Machine-learning estimates, not calculations

## Ir(100)/NaInSe2(11-20)
ML-r2SCAN+rVV10 results
remark: this method failed a lab check: work of separation
W_sep: 2.2 J/m^2

## Al-ended Nb2AlC(0001) with a Ta(110) overlayer
ML-r2SCAN+rVV10 results
remark: this method has passed no lab check, and failed one on pairs that react
W_sep: 4.4 J/m^2

## Fm-3m PbS(100) on I4/m Ba2CaWO6(001)
ML-r2SCAN+rVV10 results
W_sep: 1.1 J/m^2

## Sr2Nb5O9(001)/Ta(110)
ML-r2SCAN+rVV10 results
W_sep: 2.4 J/m^2

## Zr(10-10)/K2PtS2(001)
ML-r2SCAN+rVV10 results
remark: this method failed a lab check: work of separation
W_sep: 0.8 J/m^2

## CuAl2(211)/Pt(111)
ML-r2SCAN+rVV10 results
W_sep: 4.6 J/m^2

## NiGe(001)/LaTe(100)
ML-r2SCAN+rVV10 results
W_sep: 1.6 J/m^2

## Ir2P(100)/SrSnO3(010)
ML-r2SCAN+rVV10 results
remark: this method failed a lab check: work of separation
W_sep: 3 J/m^2